Estimates, from a fitted model

For each compound: ML-estimated elastic constant C12 [GPa]; ML-estimated bulk modulus B [GPa]; ML-estimated formation enthalpy per atom [eV/atom]
Pr3KTaTe9Tl3, 17 26.1 -1.0
BaCsF3, 23 36.6 -3.6
Ni0.2Au0.8, 150 172 0.03
fluorine (space group P63/mmc), 3.6 3.87 -0.22
HfTe (space group P63/mmc), 64 106 -0.78
RbNaNi2O3, 38 55 -1.4
Mo3Sb5.63Te1.37, 73 111 -0.16
CaSb2S6, 27 35.8 -0.66
Al0.8Pt6.22Pd0.1V0.88, 210 257 -0.40
Mn2.43Fe0.47Ca0.12Al1.98Si3O10.2S1.8, 90 122 -2.7
YbGa3, 31 70 -0.47
Mo5SiGa2, 140 226 -0.27
Nb0.27Re0.73, 220 310 -0.07
Zn10.63Co1.872Pt0.468, 72 118 -0.18
Ca2NiO4, 80 140 -2.3
CoV, 160 199 -0.18
Zr2Ta3Sb2Pd2, 130 154 -0.61
Si0.38Ge0.62, 51 83 -0.04
Nb0.8Mo0.2, 140 187 -0.06
S0.98O0.02, 5.7 9.1 -0.03
Zr2Ge (space group I4/mcm), 75 125 -0.8
Ce3Co29Si4Ga10, 110 163 -0.37
Sr3Sb7, 29 33.0 -0.65
SeF, 7.4 11.2 -1.0
Fe2Ti2O7, 160 197 -2.6
Pd3Se4, 52 61 -0.31
Tb3P5O12, 44 69 -2.8
Ag0.97Na0.03CdF3, 58 73 -1.9
ZnBi2F8, 45 65 -2.4
LaIn4, 41 54 -0.44
CsB12, 51 149 -0.09
PdIr2B2C, 200 258 -0.15